# Estimates from a network trained on simulations for possibly hypothetical materials (not first-principles results)

[ML-r²SCAN+rVV10] Ir₅Ge₃ in No. 166, (0001)-oriented surface: surface energy σ = 1.65 J/m²
[ML-r2SCAN] Hf₅Sn₆S₄ in No. 87, (211)-oriented surface: surface energy σ = 0.59 J/m²